crystal & symmetry & case & theory & result \\
\hline
Al5BO5 & R3, #146 & (2-1-19) slab & ML-r²SCAN & occupied surface-state energy relative to the VBM 0.73 eV \\
Sn2VO2(SeO3)2Cl & P21, #4 & - & ML-r2SCAN + spin-orbit coupling & spin-orbit-induced spin splitting in the valence band 0.17 meV \\
Nd2CoNiRh2 & P-4m2, #115 & - & ML-r2SCAN+rVV10 & mass density 9.3 g/cm³ \\
ScSi3Ge3N & Pm, #6 & at 300 kelvin & ML-r²SCAN & lattice thermal conductivity κL for 100 nm grains 7.4 W m-1 K-1 \\
SrCa2IrO5 & Immm, #71 & - & ML-r²SCAN & reflectivity (550 nm) 10.5 % \\
Pt4SnSb3 & Pmm2 & - & ML-r²SCAN & imaginary part of the dielectric constant due to interband transitions at 3 eV 10.6 \\
Sc6SnSe4 & Cmcm, #63 & - & ML-r²SCAN & cohesive energy Ec 4.87 eV/atom \\
RaCoO2 & P3121 & - & ML-r2SCAN+U and HSE06 & maximum thickness-mode electromechanical coupling coefficient k_t² 2.28 % \\
CsCaI2Br & P4/mmm, #123 & - & ML-r2SCAN+rVV10 & predicted minimum direct band gap 4.41 eV \\
CaLa3Ga8 & R3m, #160 & - & ML-r²SCAN & reflectivity (650 nm) 63.9 % \\
Y2AuGa9 & P4/mmm & - & ML-r²SCAN & imaginary part of the dielectric constant due to interband transitions at 1 eV 66 \\
Ca8Si8Ir13Pd3 & P321, #150 & - & ML-r²SCAN & maximum plasma frequency 2.51 eV \\
Bi2Te3 (0001)/Ba4Ta2O9 (10-12) heterojunction & - & - & ML-r2SCAN+rVV10 with HSE06 band edges & conduction-band edge of Bi2Te3 above that of Ba4Ta2O9 -4.26 eV \\
La3Ag2Si & Cmmm, #65 & - & ML-r²SCAN & predicted Eg^SOC 0.00 eV \\
Sr3Si4As6Pd2Rh19 & P-6m2, #187 & - & ML-r²SCAN & reflectivity (650 nm) 56.3 % \\
KCuSbO4 & Cmce & at 300 K & ML-r²SCAN & v_median of heat-carrying phonons 2.73 km s⁻¹ \\
ThIr2Ge2 & P4/nmm, #129 & - & ML-r²SCAN & imaginary part of the dielectric constant due to interband transitions at 1 eV 26.8 \\
La5Co & Cmmm, #65 & - & ML-r²SCAN & mass density 6.30 g/cm³ \\
YLi3S3 & R-3, #148 & - & ML-r2SCAN+rVV10 & highest LO phonon frequency at Γ 453 cm^-1 \\
BaNi2Ag3Pd6 & Pnma & - & ML-r²SCAN & modulus of hydrostatic compression 113 GPa \\
SrGaH4I & C2/m, #12 & - & ML-HSE & predicted minimum vertical band gap in the presence of SOC 4.47 eV \\
MgCoSi & P4/nmm, #129 & neutral Mg vacancy, Mg-rich regime & ML-r2SCAN+rVV10 & Δμ_tot 0.00 μB \\
SrBa2Cu & P4mm & - & ML-r²SCAN & real part of the dielectric function at 633 nm -6.4 \\
VRhSi & Pnma, #62 & - & ML-r²SCAN & imaginary part of the dielectric constant due to interband transitions at 1.25 eV 37.6 \\
Lu3P2Se & P-3m1, #164 & - & ML-r²SCAN & unscreened Drude plasma frequency ħω_p 4.21 eV \\
Zr2V3Bi & P63/mmc, #194 & - & ML-r²SCAN & electronic density of states at the Fermi level N(EF) 0.78 per eV per atom \\
TaAuBe & Pnma & - & ML-r²SCAN & L* value 77.7 \\
Na2AgCrH6 & Fm-3m, #225 & - & ML-r²SCAN & density-of-states mass md* for holes 9.7 m₀ \\
N2S & Cmcm, #63 & (102) slab & ML-r²SCAN & scalar surface stress ½ Tr f (positive if tensile) 0.10 N/m \\
CoGe13Si17P & Pm, #6 & - & ML-r²SCAN & reflectivity (650 nm) 40.5 % \\
C9H8Cl3NO2 & P-1 & - & ML-r²SCAN & r2SCAN band gap without spin-orbit coupling 3.08 eV \\
Re7Ga3 & P63mc & - & ML-r²SCAN & absorptive part ε2 of the complex permittivity for 633 nm light 29.9 \\